Estimates from a network trained on simulations (not calculations).

compound & functional & remark & valence offset (film less substrate) [eV] \\
\hline
rhombohedral Al2O3 (0001)/BaMg2Sb2 (0001) interface & ML-r2SCAN+rVV10 with HSE06 band edges & - & -4.3 \\
AlP (110)/K2Pt (110) interface, lattice match 2 & ML-r2SCAN+rVV10 with HSE06 band edges & - & 0.0 \\
R-3c InBO3(10-11) on P4mm BaTiO3(100) & ML-r2SCAN+rVV10 with HSE06 band edges & - & -0.7 \\
MgS (100)/Cs2P3 (111) interface & ML-r2SCAN+rVV10 with HSE06 band edges & - & -2.4 \\
I4/mmm Ba2SnO4(001) on P-3m1 Mg3Nb6O11(0001) & ML-r2SCAN+rVV10 with HSE06 band edges & - & -2.9 \\
Fm-3m BaF2(111) on Fm-3m GeTe(100), fit 2 & ML-r2SCAN+rVV10 with HSE06 band edges & - & -5.2 \\
ZrSiO4 (100)/PtF4 (010) interface & ML-r2SCAN+rVV10 with HSE06 band edges & - & 0.0 \\
BaHfN2 (001)/SiC (110) (F-43m) interface & ML-r2SCAN+rVV10 with HSE06 band edges & - & 1.0 \\
SiO2 (101) (P41212)/La2TiO5 (001) interface, lattice match 2 & ML-r2SCAN+rVV10 with HSE06 band edges & - & -1.5 \\
SiGe (110)/MgBe2N2 (0001) interface & ML-r2SCAN+rVV10 with HSE06 band edges & - & 1.1 \\
F-43m InAs(110) on P63/mmc InGaO3(0001) & ML-r2SCAN+rVV10 with HSE06 band edges & - & 2.9 \\
HfS2 (0001)/ZrO2 (100) (P42/mnm) interface & ML-r2SCAN+rVV10 with HSE06 band edges & - & 1.6 \\
Mg2Si (111)/Ca3PN (100) interface & ML-r2SCAN+rVV10 with HSE06 band edges & - & 0.1 \\
BaMg2As2 (0001)/Rb2HgO2 (001) interface, lattice match 2 & ML-r2SCAN+rVV10 with HSE06 band edges & - & 2.6 \\
TbNiSb (110)/PbZrO3 (011) interface & ML-r2SCAN+rVV10 with HSE06 band edges & 4f levels left out & 2.7 \\
HfO2 (010) (Pbca)/CuGaSe2 (103) interface & ML-r2SCAN+rVV10 with HSE06 band edges & - & -3.5 \\
PbSe (100)/BeTe (100) interface, lattice match 2 & ML-r2SCAN+rVV10 with HSE06 band edges & - & -0.2 \\
InTaO4 (010)/CoF2 (100) interface & ML-r2SCAN+rVV10 with HSE06 band edges & - & -0.7 \\
KNdTe2 (10-11)/trigonal SiO2 (10-10) interface & ML-r2SCAN+rVV10 with HSE06 band edges & 4f levels left out & 4.2 \\
R-3m CuAlO2(01-12) on Pmc21 ScInN2(010) [wurtzite (10-10)], fit 2 & ML-r2SCAN+rVV10 with HSE06 band edges & - & 0.0 \\
CaMg2As2 (0001)/NaHoS2 (0001) interface & ML-r2SCAN+rVV10 with HSE06 band edges & 4f levels left out & 2.0 \\
P4/nmm BaHfN2(001) on I-42d CuBS2(110) & ML-r2SCAN+rVV10 with HSE06 band edges & - & 1.6 \\
CaTiO3 (010)/WSe2 (0001) interface & ML-r2SCAN+rVV10 with HSE06 band edges & - & -1.9 \\
AlGaAs2 (001) [zincblende (100)]/PbTe3 (001) (P-421m) interface & ML-r2SCAN+rVV10 with HSE06 band edges & - & 0.1 \\